Estimates for ideal, clean interfaces

According to ML-r2SCAN+rVV10, rhombohedral PdCoO2(0001) with a tetragonal Nb5Te4(110) overlayer has a W_sep of 2.9 J/m2.
At the ML-r2SCAN+rVV10 level, β-Li3Sb(110) with an orthorhombic PtO2(010) overlayer shows a W_sep of 3.5 J/m2.
At the ML-r2SCAN+rVV10 level, cubic Si(110) with a L12 ScRh3(110) overlayer (remark: this method failed a lab check: work of separation) shows a W_sep of 4.7 J/m2.
At the ML-r2SCAN+rVV10 level, I4/mmm Mn2Au(001) on P63/mmc Zr(0001) shows a W_sep of 3.5 J/m2.
According to ML-r2SCAN+rVV10, rhombohedral AgScO2(01-12) with a cubic KBr(110) overlayer has a W_sep of 0.7 J/m2.
At the ML-r2SCAN+rVV10 level, tetragonal TaMoN(001) with a hexagonal YGa2(10-11) overlayer shows a W_sep of 1.5 J/m2.
At the ML-r2SCAN+rVV10 level, W(110) deposited on Si-ended A15-structured Mo3Si(110) (remark: this method has passed no lab check, and failed one on pairs that react) shows a W_sep of 4.4 J/m2.
According to ML-r2SCAN+rVV10, tetragonal Nb3B2(110) with a body-centered cubic W(110) overlayer has a W_sep of 7 J/m2.
At the ML-r2SCAN+rVV10 level, Pnma Ni2Ge(100) on Fm-3m CaF2(110) (remark: this method failed a lab check: work of separation) shows a W_sep of 0.7 J/m2.
According to ML-r2SCAN+rVV10, orthorhombic PtGe(011) with a cubic TiN(100) overlayer has a W_sep of 1.3 J/m2.
At the ML-r2SCAN+rVV10 level, hexagonal CdS(11-20) with a β-Co(110) overlayer (remark: this method failed a lab check: work of separation) shows a W_sep of 1.8 J/m2.
At the ML-r2SCAN+rVV10 level, I4/mcm Ta2Si(112) on Fd-3m Si(111) (remark: this method failed a lab check: work of separation) shows a W_sep of 3.8 J/m2.
According to ML-r2SCAN+rVV10, fluorite-type PtIn2(111) with a bcc Cs(111) overlayer has a W_sep of 0.8 J/m2.
At the ML-r2SCAN+rVV10 level, Fm-3m VN(100) on R-3m Ge4As2Te7(0001) (remark: this method failed a lab check: work of separation) shows a W_sep of 0.7 J/m2.
At the ML-r2SCAN+rVV10 level, trigonal CaMg2Bi2(0001) with a tetragonal Pt3Ge(101) overlayer (remark: this method failed a lab check: work of separation) shows a W_sep of 1.8 J/m2.
According to ML-r2SCAN+rVV10, tetragonal Pt2Si(101) with a TiSi2(010) (Cmcm) overlayer has a W_sep of 3.5 J/m2.